Surrogate-model predictions

Crystal & Method & Remark & Result \\
\hline
P-3m1 TiTe2(0001) on P63/mmc Os(0001) & ML-estimated r²SCAN+rVV10 & - & separation work 1.54 J/m2 \\
P63/mmc Ru(0001) on Cmcm YGe(001) & ML-estimated r²SCAN+rVV10 & - & separation work 3.06 J/m2 \\
cubic Ir(110) on a cubic PrPt$_{2}$(110) substrate & ML-estimated r²SCAN+rVV10 & - & separation work 4.77 J/m2 \\
Na(110) on LiTaO3(11−20) (lithium niobate structure) & ML-estimated r²SCAN+rVV10 & this method failed a lab check: a work of adhesion's change between two substrates & ideal work of separation (W$_{sep}$) 0.99 J/m2 \\
rhombohedral PtCoO$_{2}$(01-12) on a cubic Ir(111) substrate & ML-estimated r²SCAN+rVV10 & - & separation work 2.88 J/m2 \\
film of Al(111) on NbSi$_{2}$(0001) (C40 structure) & ML-estimated r²SCAN+rVV10 & this method has passed no lab check, and failed one on pairs that react & ideal work of separation (W$_{sep}$) 2.71 J/m2 \\
cubic Rb$_{2}$SnCl$_{6}$(100) on an orthorhombic CsCuO(100) substrate & ML-estimated r²SCAN+rVV10 & - & separation work 0.45 J/m2 \\
tetragonal HfH$_{2}$(112) on a cubic NaF(100) substrate & ML-estimated r²SCAN+rVV10 & this method failed a lab check: work of separation & separation work 1.13 J/m2 \\
rhombohedral BiAlO$_{3}$(11-20) on a cubic MgSc$_{2}$S$_{4}$(110) substrate & ML-estimated r²SCAN+rVV10 & - & separation work 1.46 J/m2 \\
F-43m AlSb(111)B on C2/m Ga4GeO8(20-1) & ML-estimated r²SCAN+rVV10 & - & separation work 0.81 J/m2 \\
tetragonal IrO$_{2}$(101) on a hexagonal ZrNi$_{3}$(10-10) substrate & ML-estimated r²SCAN+rVV10 & - & separation work 4.23 J/m2 \\
tetragonal Ir$_{3}$Si(101) on an orthorhombic WTe$_{2}$(001) substrate & ML-estimated r²SCAN+rVV10 & - & separation work 1.28 J/m2 \\
P-3m1 MgO2H2(0001) on P63/mmc MnTe(0001) & ML-estimated r²SCAN+rVV10 & - & separation work 0.22 J/m2 \\
Cmcm LaRh(001) on Im-3m W(110) & ML-estimated r²SCAN+rVV10 & - & separation work 3.22 J/m2 \\
tetragonal Pt$_{2}$Si(112) on a hexagonal Zn(10-10) substrate & ML-estimated r²SCAN+rVV10 & - & separation work 2.43 J/m2 \\
I4/mmm Y2BiO2(101) on I4/mmm TiGa3(101) & ML-estimated r²SCAN+rVV10 & - & separation work 1.46 J/m2 \\
cubic NaBr(110) on a rhombohedral Al$_{2}$O$_{3}$(0001) substrate & ML-estimated r²SCAN+rVV10 & - & separation work 1.01 J/m2 \\
trigonal Mg$_{4}$Ta$_{2}$O$_{9}$(0001) on a hexagonal BeO(0001)B substrate & ML-estimated r²SCAN+rVV10 & - & separation work 2.04 J/m2 \\
rhombohedral RbDyS$_{2}$(10-11) on a tetragonal BaTiO$_{3}$(100) substrate & ML-estimated r²SCAN+rVV10 & - & separation work 0.95 J/m2 \\
P63/mmc Ti3Al(10-10) on Pnma LaGaO3(110) & ML-estimated r²SCAN+rVV10 & this method failed a lab check: work of separation & separation work 3.22 J/m2 \\
trigonal SrSb$_{2}$O$_{6}$(10-12) on a tetragonal SrWO$_{4}$(001) substrate & ML-estimated r²SCAN+rVV10 & - & separation work 1.05 J/m2 \\
trigonal SiTe$_{2}$(01-11) on a cubic TiRu(100) substrate & ML-estimated r²SCAN+rVV10 & - & separation work 3.75 J/m2 \\
orthorhombic HfSi$_{2}$(001) on a tetragonal GeO$_{2}$(100) substrate & ML-estimated r²SCAN+rVV10 & this method failed a lab check: work of separation & separation work 1.71 J/m2 \\
orthorhombic AuSn$_{4}$(001) on a tetragonal Hf$_{3}$Si$_{2}$(100) substrate & ML-estimated r²SCAN+rVV10 & - & separation work 2.55 J/m2 \\